| Compound | Functional | Result |
|---|---|---|
| PbF₂ (110)/InGaAs₂ (001) [zincblende (100)] heterointerface, coincidence cell 3 | ML-r2SCAN+rVV10 with HSE06 band edges | valence band offset (PbF₂ relative to InGaAs₂) -3.43 eV |
| Fm-3m Li2S(110) on Fd-3m MgAl2O4(110) | ML-r2SCAN+rVV10 with HSE06 band edges | valence band offset (Li₂S relative to MgAl₂O₄) 2.01 eV |
| Fd-3m ZnCr2O4(100) on Fd-3m Ge(100), fit 2 | ML-r2SCAN+rVV10 with HSE06 band edges | valence band offset (ZnCr₂O₄ relative to Ge) -2.28 eV |
| hexagonal MoS₂ (0001)/monoclinic HfZrO₄ (001) [ferroelectric hafnia (100)] heterointerface, coincidence cell 2 | ML-r2SCAN+rVV10 with HSE06 band edges | valence band offset (MoS₂ relative to HfZrO₄) 2.94 eV |
| P63/mmc InGaO3(0001) on I-42d CuAlTe2(110), fit 2 | ML-r2SCAN+rVV10 with HSE06 band edges | valence band offset (InGaO₃ relative to CuAlTe₂) -3.27 eV |
| LaBO₃ (100)/Ca₂Al₂O₅ (110) heterointerface | ML-r2SCAN+rVV10 with HSE06 band edges | valence band offset (LaBO₃ relative to Ca₂Al₂O₅) -1.32 eV |
| TiNiSn (100)/TaBO₄ (100) heterointerface | ML-r2SCAN+rVV10 with HSE06 band edges | valence band offset (TiNiSn relative to TaBO₄) 3.70 eV |
| CaF₂ (111)/HfS₂ (0001) heterointerface | ML-r2SCAN+rVV10 with HSE06 band edges | valence band offset (CaF₂ relative to HfS₂) -2.74 eV |
| ZnGeN₂ (010)/orthorhombic BaTiO₃ (100) heterointerface, coincidence cell 2 | ML-r2SCAN+rVV10 with HSE06 band edges | valence band offset (ZnGeN₂ relative to BaTiO₃) 1.07 eV |
| BaSe (100)/ZnGeAs₂ (110) heterointerface | ML-r2SCAN+rVV10 with HSE06 band edges | valence band offset (BaSe relative to ZnGeAs₂) -0.92 eV |
| Fm-3m ScN(100) on R-3m GeSb2Te4(0001) | ML-r2SCAN+rVV10 with HSE06 band edges | valence band offset (ScN relative to GeSb₂Te₄) 0.08 eV |
| ScPtSb (110)/MgAl₂O₄ (110) heterointerface | ML-r2SCAN+rVV10 with HSE06 band edges | valence band offset (ScPtSb relative to MgAl₂O₄) 4.51 eV |
| TiP₂S₆ (100)/triclinic HfZrO₄ (001) [baddeleyite (001)] heterointerface | ML-r2SCAN+rVV10 with HSE06 band edges | valence band offset (TiP₂S₆ relative to HfZrO₄) 1.56 eV |
| SrF₂ (111)/RbCl (110) heterointerface | ML-r2SCAN+rVV10 with HSE06 band edges | valence band offset (SrF₂ relative to RbCl) -1.98 eV |
| MgO (100)/Ag₂BaGeS₄ (100) heterointerface | ML-r2SCAN+rVV10 with HSE06 band edges | valence band offset (MgO relative to Ag₂BaGeS₄) -0.97 eV |
| CaCl₂ (100)/ZnGa₂O₄ (110) heterointerface | ML-r2SCAN+rVV10 with HSE06 band edges | valence band offset (CaCl₂ relative to ZnGa₂O₄) 0.17 eV |
| I-4 ZnGa2Se4(100) on I-42d MgSiAs2(001) | ML-r2SCAN+rVV10 with HSE06 band edges | valence band offset (ZnGa₂Se₄ relative to MgSiAs₂) -0.45 eV |
| Cmcm Al2TiO5(010) on R-3m NiBr2(0001) | ML-r2SCAN+rVV10 with HSE06 band edges | valence band offset (Al₂TiO₅ relative to NiBr₂) -1.98 eV |
| hexagonal GaN (101̄0)/TiNb₃O₆ (101̄1) heterointerface | ML-r2SCAN+rVV10 with HSE06 band edges | valence band offset (GaN relative to TiNb₃O₆) -1.15 eV |
| Zr₂N₂S (0001)/CaS (100) heterointerface, coincidence cell 2 | ML-r2SCAN+rVV10 with HSE06 band edges | valence band offset (Zr₂N₂S relative to CaS) 0.50 eV |
| R-3c Al6Ge5(10-11) on F-43m ZnS(110) | ML-r2SCAN+rVV10 with HSE06 band edges | valence band offset (Al₆Ge₅ relative to ZnS) 2.00 eV |
| CuAlS₂ (101)/SrHfO₃ (001) heterointerface | ML-r2SCAN+rVV10 with HSE06 band edges | valence band offset (CuAlS₂ relative to SrHfO₃) 2.71 eV |
| rhombohedral Ga₂O₃ (011̄2)/CuGaSe₂ (110) heterointerface | ML-r2SCAN+rVV10 with HSE06 band edges | valence band offset (Ga₂O₃ relative to CuGaSe₂) -3.02 eV |
| R-3m Ba2PCl(10-14) on Cmc21 BaZnF4(010) | ML-r2SCAN+rVV10 with HSE06 band edges | valence band offset (Ba₂PCl relative to BaZnF₄) 5.47 eV |